A fitted model's guesses for known or invented materials (not calculations).

At the ML-DFT-r2SCAN level, triclinic Cu7SrF20 [No. 2] shows a conduction-band effective mass of 6.1 mₑ.
According to ML-r2SCAN with HSE06 band edges, TiNi deposited on Si(110) (remark: this method failed a lab check) has an electron barrier height of 0.37 eV.
At the ML-DFT-r2SCAN level, MoP on Ga2AsP(001) shows an interfacial energy of 1.44 J m⁻².
At the ML-DFT-r2SCAN level, the (102) tetragonal ordered ZrSi0.5Ge0.5Te surface [No. 115] shows a γ_surf of 0.77 J m⁻².
According to ML-r2SCAN+rVV10, triclinic Bi5Cu3B4Te6Se12 [No. 2] (remark: without LO-TO splitting) has a highest optical phonon frequency at Γ of 830 cm⁻¹.
According to ML-r2SCAN+rVV10, Pb(111) bonded to W5Si3(101) (remark: this method failed a lab check) has a work of interfacial separation per unit area of 1.82 J m⁻².
According to an ML model of a dielectric-dependent hybrid with spin–orbit coupling, the KNbO3/Ba0.5Ca0.5ZrO3 interface on NdScO3(001) (remark: this method failed a lab check) has a conduction-band offset (Ba0.5Ca0.5ZrO3 minus KNbO3) of 2.21 eV.
At the ML-DFT-r2SCAN level, tetragonal Ni4ScAs2 [No. 136] shows a Drude plasma frequency calculated with r2SCAN of 3.00 eV.